Estimates, from a fitted model

For each compound: ML-estimated band gap E_g [electronvolts]; ML-estimated static dielectric constant; ML-estimated Debye θ [K]; ML-estimated enthalpy of formation from the elements [eV atom⁻¹]
NiLi10B12O24 = 4.61, 6.0, 626, -2.56
Cu2ZnC5N6 = 3.98, 3.64, 226, 0.28
NaGa0.92Al0.08Ge3Se8 = 2.37, 10.2, 193, -0.57
K5GdMo4O16 = 3.71, 8.2, 281, -2.36
Ba0.97Bi0.03Se = 3.17, 12.3, 201, -2.26
Na0.2Rb0.8F = 9.91, 6.6, 249, -2.89
TaAgRbS3 = 1.57, 22.8, 183, -1.05
Ag0.94K0.06Cl = 3.18, 10.4, 152, -0.73
Ba3BiO0.7N0.3 = 0.67, 29.2, 172, -1.51
Ca0.98Ba0.02N6 = 4.57, 7.0, 390, 0.06
SnGa4Sr4S12 = 3.01, 10.2, 270, -1.48
GeTeP = 1.05, 14.4, 216, -0.14
Gd2Ti0.8Sn1.2S2O5 = 1.93, 22.8, 362, -2.74
Gd0.9Eu0.1H3O3 = 5.56, 13.4, 383, -2.08
HgRbAsSe3 = 1.83, 13.8, 134, -0.54
NdBaGe2Se6 = 1.84, 14.8, 203, -1.25